Approximate values from a learned model for known or invented materials

ML-r2SCAN+U run on TlCaCrF6 (P-31c), absolute temperature 300 K finished: constant-volume volumetric heat capacity ρc_v = 2.06 MJ/(m³ K)
ML-DFT (r2SCAN) run on Hf2N2O (P63/mmc), absolute temperature 300 K finished: constant-volume volumetric heat capacity ρc_v = 2.50 MJ/(m³ K)
ML-DFT (r2SCAN) run on Rb3LuSi2O7 (P-4), absolute temperature 300 K finished: constant-volume volumetric heat capacity ρc_v = 1.85 MJ/(m³ K)
ML-r2SCAN+U run on MnInO(PO4) (Pnma), at 300 K finished: constant-volume volumetric heat capacity ρc_v = 2.34 MJ/(m³ K)
ML-DFT (r2SCAN) run on LiZn2InSe4 (I-42m), at 300 K finished: constant-volume volumetric heat capacity ρc_v = 1.59 MJ/(m³ K)
ML-DFT (r2SCAN) run on Sr2InAlO5 (I4/mmm), at 300 K finished: constant-volume volumetric heat capacity ρc_v = 2.41 MJ/(m³ K)
ML-DFT (r2SCAN) run on hafnium titanate (HfTiO4) (P1), absolute temperature 300 K finished: constant-volume volumetric heat capacity ρc_v = 2.76 MJ/(m³ K)
ML-DFT (r2SCAN) run on Y6AlIn5Rh9O28 (R3), at 300 K finished: constant-volume volumetric heat capacity ρc_v = 2.61 MJ/(m³ K)
ML-DFT (r2SCAN) run on Ca3SiO (Pnma), absolute temperature 300 K finished: constant-volume volumetric heat capacity ρc_v = 1.80 MJ/(m³ K)
ML-DFT (r2SCAN) run on Ac3In5O12 (Ia-3d), at 300 K finished: constant-volume volumetric heat capacity ρc_v = 2.19 MJ/(m³ K)
ML-r2SCAN+U run on In11VW12O48 (P-1), absolute temperature 300 K finished: constant-volume volumetric heat capacity ρc_v = 2.63 MJ/(m³ K)
ML-r2SCAN+U run on AgMnP2O7 (P1), absolute temperature 300 K finished: constant-volume volumetric heat capacity ρc_v = 2.30 MJ/(m³ K)
ML-r2SCAN+U run on Cs3Ni2F7 (I4/mmm), absolute temperature 300 K finished: constant-volume volumetric heat capacity ρc_v = 2.18 MJ/(m³ K)
ML-DFT (r2SCAN) run on TlPrMo2O8 (P4/nnc), at 300 K finished: constant-volume volumetric heat capacity ρc_v = 2.01 MJ/(m³ K)
ML-DFT (r2SCAN) run on La3BSc4O12 (Pm), at 300 K finished: constant-volume volumetric heat capacity ρc_v = 2.54 MJ/(m³ K)
ML-r2SCAN+rVV10 run on InAgSnSe2S2 (Imma), absolute temperature 300 K finished: constant-volume volumetric heat capacity ρc_v = 1.63 MJ/(m³ K)